a-Si$_{0.77}$Zr$_{0.23}$O$_{1.455}$N$_{0.364}$; ML-r2SCAN+rVV10 (remark: a learned potential made the glass); density ρ 3.1 g/cm^3
monoclinic HfSe$_3$(001) covered by cubic TiTc(110); ML-r2SCAN+rVV10 (remark: this method failed a lab check); work of separation W$_{sep}$ 2.4 J/m^2
samarium dysprosium aluminum oxide SmDyAl$_2$O$_6$ in Pmn2$_1$, #31; ML-r2SCAN, quasi-harmonic to first order; direction-averaged linear expansion coefficient α$_L$(300 K) computed with the r2SCAN functional 7 10⁻⁶/K
Mg in I4/mmm, dilute W solute; ML-DFT-r2SCAN; solution energy relative to the elemental solute 2.1 eV
1L-PdSe$_2$/Pt(111); ML-r2SCAN+rVV10 with HSE06 band edges (remark: this method failed a lab check); Schottky barrier height for electrons 1.0 eV
LaScO$_3$/SrSnO$_3$ on a (001) Ba$_{0.5}$Pb$_{0.5}$HfO$_3$ substrate; an ML model of a dielectric-dependent hybrid + SOC (remark: this method failed a lab check); CBO (second layer − the first layer) -2.7 eV
La3Sc6Ga12Ir2Ru4 in P-3m1; ML-DFT-r2SCAN; elastic shear modulus 51 GPa
manganese aluminum oxide MnAl$_2$O$_4$ in P2$_1$/c, #14, neutral vacant oxygen site, oxygen-rich environment; ML-r2SCAN+U; defect formation energy 6.3 eV
sodium titanium iridium fluoride NaTi$_3$IrF$_{15}$ in P2$_1$, #4; ML-DFT-HSE06; electronic contribution to the dielectric constant 2.5
TbOsB4 in Pbam; ML-DFT-r2SCAN; free-carrier plasma frequency 2.8 eV
barium yttrium molybdenum oxide Ba$_3$Y$_2$MoO$_9$ in C2/c, #15; ML-DFT-r2SCAN; ε$_s$ 39
iron iridium silicide Fe$_3$IrSi$_4$ in P3, #143, (02$\bar{2}$1) surface; ML-DFT-PBEsol; specific surface energy 2.5 J/m^2